Estimates from a network trained on simulations for materials that may not exist (not calculations)

With ML-r²SCAN+U+rVV10, we obtain for zinc fluoride (ZnF5) (No. 19) a hole effective mass m_h* of 6.2 m_0.

With ML-r²SCAN+rVV10, we obtain for K2CaPH (No. 123) a hole effective mass m_h* of 0.83 m_0.

With ML-r²SCAN+rVV10, we obtain for the Fr-Bi compound Fr3Bi (No. 225) a hole effective mass m_h* of 0.98 m_0.

Calculations on AsCuSnSe3 (No. 11) with ML-r2SCAN yield a hole effective mass m_h* of 0.46 m_0.

Calculations on Ca3GeCl8 (R-3m) with ML-r²SCAN+rVV10 yield a hole effective mass m_h* of 2.37 m_0.

With ML-r²SCAN+rVV10, we obtain for GaPTeS3 (No. 1) a hole effective mass m_h* of 0.85 m_0.

With ML-r²SCAN+rVV10, we obtain for C10H8Br4O6Pb (No. 15) a hole effective mass m_h* of 4.9 m_0.

With ML-HSE06 with spin-orbit coupling where it matters, averaged at 300 K, over all directions, we obtain for TlGa3Bi2Te4S3 (No. 144) an average hole effective mass (HSE06) of 0.69 m_0.

Calculations on Ca3MgSi4O12 (Ia-3) with ML-r2SCAN yield a hole effective mass m_h* of 7.7 m_0.

With ML-r²SCAN+rVV10, we obtain for CdSn2O2I2 (C2/m) a hole effective mass m_h* of 0.93 m_0.

With ML-r²SCAN+rVV10, we obtain for C10H6F2Cl4CuN2 (C2/c) a hole effective mass m_h* of 14.4 m_0.

With ML-r2SCAN, we obtain for Nb3B7As4O25 (No. 1) a hole effective mass m_h* of 6.2 m_0.